Machine-learning estimates for real and hypothetical materials:

Task: estimate the ML-r2SCAN+rVV10 result for C$_{4}$H$_{6}$MoN$_{8}$ in P2$_{1}$/c, no. 14.
Answer: energy of cohesion 4.75 eV/atom

Q: What does ML-r2SCAN meta-GGA give for Hf$_{3}$Zn$_{4}$In$_{3}$Cu$_{2}$ in P4mm, no. 99?
A: The interband ε$_{2}$ at 1.25 eV is 29.5.